Learned estimates of DFT results (not calculations):

ML-r2SCAN+rVV10 predicts that S77Sb13Te10 glass (remark: a learned potential made the glass) has a modulus of elasticity in tension of 14.0 GPa. ML-r2SCAN predicts that amorphous Zr85Hf9Ti6 oxide (remark: a learned potential made the glass) has a low-frequency dielectric constant of 23.9. ML-r2SCAN gives Bi7 Fe12 Sc2 (P-6, No. 174) a plasma frequency ωp of 2.11 eV. ML-r2SCAN gives Y0.67Si0.27Ti0.06O0.98N0.46 glass (remark: a learned potential made the glass) a formation energy per atom of -2.85 eV per atom. ML-r2SCAN gives the Am2 F8 Fr1(111) surface (C2/m, No. 12) a WF of 5.77 eV. ML-r2SCAN predicts that Cu1 Pt3 Ti4 (Pmm2, No. 25) has a predicted energy gap of 0.00 eV. ML-GW (G0W0 from r2SCAN) gives Se3 Zr1 (P2_1/m, No. 11) a predicted energy gap of 1.28 eV. ML-r2SCAN+rVV10 gives the Mo2GaC(0001) [P6_3/mmc]/CdF2(110) [Fm-3m] interface (remark: this method failed a lab check) an ideal work of separation of 1.98 J/m². ML-r2SCAN+rVV10 with HSE06 band edges gives Fm-3m Ag(111) on I-42d CdSnAs2(100) (remark: this method failed a lab check) a ΦBn of -0.18 eV. ML-r2SCAN gives a neutral O vacancy in AlZrTaO6 (P321) (O-rich) an energy of formation of 6.76 eV. ML-r2SCAN with hybrid band edges gives amorphous Zr0.6Ga0.4O1.8 on Si (remark: a learned potential made the glass; this method failed a lab check) a CBO (Zr0.6Ga0.4O1.8 − Si) of 0.95 eV. ML-r2SCAN+rVV10 predicts that I3 La1 Sn6 (R-3c, No. 167) (T/K = 300) has a kL (no isotope scattering) of 1.10 W/m·K. ML-r2SCAN gives Mg4 S5 Zr1 (P6_3/mmc, No. 194) (T/K = 300) a kL (no isotope scattering) of 7.6 W/m·K. ML-r2SCAN gives Zn4Si2S7(SH)2·H2S (Imm2, No. 44) a low-frequency dielectric constant of 6.8. ML-r2SCAN predicts that the crystalline Hf3WN4–Al2O3 interface, with 7 O/nm² at the interface (remark: a learned potential made the glass; this method failed a lab check) has a metal gate effective work function of 4.76 eV. ML-r2SCAN+rVV10 predicts that amorphous Hf83Ni17 oxynitride with 50% N (remark: a learned potential made the glass) has a modulus of elasticity in tension of 159 GPa. ML-r2SCAN+rVV10 predicts that the TiAl(101) [P4/mmm]/Si3N4(10-10) [P6_3/m] interface (remark: this method failed a lab check) has an ideal work of separation of 3.08 J/m². ML-r2SCAN gives F3 K1 O1 Ti1 (Ama2, No. 40) an effective mass of holes of 4.2 m_e. ML-r2SCAN with HSE06 band edges gives a Mo2S3/Si(111) Schottky junction, with segregated S (remark: this method failed a lab check) a ΦBn of 0.35 eV. ML-r2SCAN gives Lu2HfCO2 (P63/mmc) a bulk modulus B of 181 GPa. ML-r2SCAN on a learned potential's paths gives O vacancy hopping in Ir1 O8 Pd3 (Immm, No. 71) (path: the easiest) a migration energy barrier of 1.89 eV. ML-HSE06 + SOC gives an InP/In0.5Al0.5As heterostructure (substrate: In0.875Ga0.125As(001)) (remark: this method failed a lab check) a CBO (In0.5Al0.5As − InP) of 0.18 eV. ML-r2SCAN with HSE06 band edges predicts that a W/Ge(001) Schottky junction (remark: this method failed a lab check) has a ΦBn of 0.60 eV. ML-r2SCAN with HSE06 band edges predicts that a N-for-O substitution in Na8 O6 Pb1 (R-3, No. 148) (remark: further charges may be stable) has an acceptor ionization energy (0/-1) of 2.47 eV.